Estimates for ideal, clean interfaces

{"formula": "SrBiO3(10-1) [P2_1/c] with a MoGe2(001) [Pnma] overlayer", "xc": "ML-predicted r2SCAN+rVV10", "remark": "this method failed a lab check: work of separation", "work of separation [J/m²]": 2.9}
{"formula": "PbTiO3(100) [P4mm] with a CsPbBr3(010) [Pnma] overlayer", "xc": "ML-predicted r2SCAN+rVV10", "work of separation [J/m²]": 0.9}
{"formula": "La(001) on top of Mo-terminated Mo3Si(110)", "xc": "ML-predicted r2SCAN+rVV10", "remark": "this method has passed no lab check, and failed one on pairs that react", "work of separation [J/m²]": 3.2}
{"formula": "NbRu(101) [P4/mmm] with a NbGa3(101) [I4/mmm] overlayer", "xc": "ML-predicted r2SCAN+rVV10", "work of separation [J/m²]": 4}
{"formula": "Pm-3n W(100) on P-3m1 Cs2PtC2(11-20)", "xc": "ML-predicted r2SCAN+rVV10", "remark": "this method failed a lab check: work of separation", "work of separation [J/m²]": 1.7}
{"formula": "YNbO4(010) [C2/c] with an Ag2BaSnSe4(001) [I222] overlayer", "xc": "ML-predicted r2SCAN+rVV10", "work of separation [J/m²]": 0.5}
{"formula": "P42/n Hf3Ge(100) on P4/nmm WO3(001)", "xc": "ML-predicted r2SCAN+rVV10", "remark": "this method failed a lab check: work of separation", "work of separation [J/m²]": 3.9}
{"formula": "SiC2N4(111) [Pn-3m] with a PdCu3(111) [Pm-3m] overlayer", "xc": "ML-predicted r2SCAN+rVV10", "remark": "this method failed a lab check: work of separation", "work of separation [J/m²]": 1.3}